compound, space group, case, method, remark, result
triclinic Al1 Br3 Cl1 Cu1, "P1, no. 1", (110) slab, ML-r2SCAN+rVV10, -, ionization energy 6.00 eV
VGeHPtSe6, P21/c, -, ML-DFT-HSE06, -, predicted bandgap 1.02 eV
P-3m1 HfSe2(0001) on P42/mnm CrO2(101), -, -, ML-r2SCAN+rVV10, this method failed a lab check, work of separation W_sep 0.37 J m-2
triclinic Cs2 H24 O8 S2 Si18, "P-1, no. 2", -, ML-DFT-HSE06, -, predicted bandgap 3.75 eV
monoclinic B1 La5 O13 Si2, "Pm, no. 6", (001) slab, ML-DFT-r2SCAN, -, surface energy γ 0.97 J m-2
cubic Al1 Fe4 Hf1, "F-43m, no. 216", -, ML-DFT-r2SCAN, -, orientation-averaged linear expansion coefficient α(300 K) 11.5 ppm/K
orthorhombic As1 Mg1, "Pbca, no. 61", "As/Mg site exchange, charge: 0", ML-DFT-r2SCAN, -, energy cost of swapping two nearby atoms 3.18 eV
orthorhombic Ag1 Cu1 Ru1 Y1, "Pmmm, no. 47", -, ML-DFT-r2SCAN, -, bulk modulus B 123 GPa